Predictions of a model fitted to DFT for known or invented materials

With ML-DFT (r2SCAN), we obtain for a (001)-oriented surface of Cl1 O1 Pd1 in P-1 an ionization energy of 6.7 eV.

With ML-r2SCAN+rVV10, we obtain for a (012)-oriented surface of As3 H8 Mg1 in Pmmn an ionization energy of 5.2 eV.

Calculations on a (001)-oriented surface of magnesium antimonide in C2/m with ML-r2SCAN+rVV10 yield an ionization energy of 4.3 eV.

Calculations on a (100)-oriented surface of O11 V4 Zn1 in C2/m with ML-DFT (r2SCAN) yield an ionization energy of 8.7 eV.